Machine-learning estimates, not calculations

According to ML-estimated HSE06, hafnium-site strontium adjacent to hafnium-site zirconium in hafnon (HfO₄Si) (remark: shallow levels aren't counted) has a (+/2+) double donor level above the valence band of 0.05 eV. According to surrogate HSE06, lanthanum-site tungsten adjacent to the chromium interstitial in rhombohedral AlLaO₃ (R3̄c) (remark: shallow levels aren't counted) has a (0/+) donor level above the valence band of 3.93 eV. According to ML-HSE06, titanium-site aluminum adjacent to titanium-site scandium in rutile O₂Ti (remark: shallow levels aren't counted) has a (2-/0) transition level above the valence band of 0.62 eV. At the ML-estimated HSE06 level, oxygen-site chlorine adjacent to oxygen-site gallium in α-Al₂O₃ (remark: shallow levels aren't counted) shows a (3-/-) transition level above the valence band of 8.05 eV. According to surrogate HSE06, oxygen-site arsenic adjacent to silicon-site magnesium in low quartz (O₂Si) (remark: shallow levels aren't counted) has a (2-/-) double acceptor level above the valence band of 5.6 eV. According to ML-predicted HSE06, oxygen-site fluorine adjacent to an oxygen self-interstitial in baddeleyite (O₂Zr) (remark: shallow levels aren't counted) has a (-/+) transition level above the valence band of 1.95 eV. At the surrogate HSE06 level, Sn on Hf's site next to Ta on Hf's site in HfO2 (Pca21) (remark: shallow levels aren't counted) shows a (7-/6-) transition level above the valence band of 5.95 eV. At the ML-estimated HSE06 level, indium-site aluminum adjacent to a missing zinc atom in GaInO₄Zn (P2/m) (alloy in an ordered configuration) (remark: shallow levels aren't counted) shows a (2-/+) transition level above the valence band of 1.23 eV. According to ML-predicted HSE06, gallium-site beryllium adjacent to gallium-site potassium in AsGa (remark: shallow levels aren't counted) has a (-/0) acceptor level above the valence band of 0.16 eV. At the surrogate HSE06 level, aluminum-site zinc adjacent to aluminum-site zinc in AlN (remark: shallow levels aren't counted) shows a (2-/-) double acceptor level above the valence band of 1.76 eV. According to ML-HSE06, zinc-site lanthanum adjacent to a missing sulfur atom in zinc-blende SZn (remark: shallow levels aren't counted) has a (-/0) acceptor level above the valence band of 2.57 eV. According to ML-HSE06, nitrogen-site sulfur adjacent to gallium-site tungsten in GaN (remark: shallow levels aren't counted) has a (0/+) donor level above the valence band of 3.12 eV. According to surrogate HSE06, tin on a lattice site adjacent to zinc on a lattice site in C (Fd3̄m) (remark: shallow levels aren't counted) has a (-/0) acceptor level above the valence band of 4.51 eV. According to ML-estimated HSE06, germanium-site lithium adjacent to germanium-site silicon in rutile GeO₂ (remark: shallow levels aren't counted) has a (2-/-) double acceptor level above the valence band of 1.46 eV. At the estimated HSE06 level, silicon-site carbon adjacent to silicon-site indium in β-N₄Si₃ (remark: shallow levels aren't counted) shows a (3-/-) transition level above the valence band of 4.66 eV. According to ML-HSE06, Si on Zn's site next to a vacancy of Zn in ZnTe (F-43m) (remark: shallow levels aren't counted) has a (2-/0) transition level above the valence band of 1.8 eV. According to ML-predicted HSE06, C on Si's site next to Sr on Si's site in 4H-SiC (P63mc) (remark: shallow levels aren't counted) has a (0/+) donor level above the valence band of 0.58 eV. At the surrogate HSE06 level, oxygen-site phosphorus adjacent to the nitrogen interstitial in bixbyite In₂O₃ (remark: shallow levels aren't counted) shows a (4+/5+) transition level above the valence band of 0.22 eV. According to ML-predicted HSE06, tungsten-site iron adjacent to sulfur-site nitrogen in 2H-S₂W (P6₃/mmc) (remark: shallow levels aren't counted) has a (3-/-) transition level above the valence band of 1.49 eV. At the surrogate HSE06 level, oxygen-site carbon adjacent to tin-site niobium in rutile O₂Sn (remark: shallow levels aren't counted) shows a (0/3+) transition level above the valence band of 2.16 eV. According to estimated HSE06, As on O's site next to Sr on La's site in hexagonal La2O3 (P-3m1) (remark: shallow levels aren't counted) has a (2-/-) double acceptor level above the valence band of 2.87 eV. According to estimated HSE06, hafnium-site tantalum adjacent to the iron interstitial in HfO₄Zr (Pc) (alloy in an ordered configuration) (remark: shallow levels aren't counted) has a (3-/-) transition level above the valence band of 5.06 eV. At the surrogate HSE06 level, selenium-site tellurium adjacent to a missing tungsten atom in 2H-Se₂W (remark: shallow levels aren't counted) shows a (2-/-) double acceptor level above the valence band of 0.91 eV. According to ML-predicted HSE06, the chromium interstitial adjacent to the hydrogen interstitial in zinc-blende GeSi (alloy in an ordered configuration) (remark: shallow levels aren't counted) has a (0/+) donor level above the valence band of 0.51 eV. At the surrogate HSE06 level, gallium-site calcium adjacent to antimony-site silicon in GaSb (remark: shallow levels aren't counted) shows a (2-/-) double acceptor level above the valence band of 0.26 eV. According to estimated HSE06, magnesium-site indium adjacent to magnesium-site indium in MgO (remark: shallow levels aren't counted) has a (0/+) donor level above the valence band of 5.89 eV. According to ML-predicted HSE06, Ca on B's site next to Mn on B's site in BN (F-43m) (remark: shallow levels aren't counted) has a (-/0) acceptor level above the valence band of 2.62 eV. At the ML-predicted HSE06 level, Zn on Si's site next to interstitial N in diamond cubic Si (Fd-3m) (remark: shallow levels aren't counted) shows a (-/0) acceptor level above the valence band of 0.48 eV. According to ML-predicted HSE06, oxygen-site bromine adjacent to the hydrogen interstitial in beta-Ga₂O₃ (C2/m) (remark: shallow levels aren't counted) has a (0/2+) transition level above the valence band of 4.17 eV. According to estimated HSE06, sulfur-site carbon adjacent to sulfur-site tellurium in 2H-MoS₂ (P6₃/mmc) (remark: shallow levels aren't counted) has a (-/0) acceptor level above the valence band of 0.74 eV. According to ML-estimated HSE06, P on Ca's site next to interstitial H in CaF2 (Fm-3m) (remark: shallow levels aren't counted) has a (2+/4+) transition level above the valence band of 2.79 eV. According to ML-predicted HSE06, indium-site aluminum adjacent to the manganese interstitial in InP (remark: shallow levels aren't counted) has a (+/2+) double donor level above the valence band of 0.48 eV.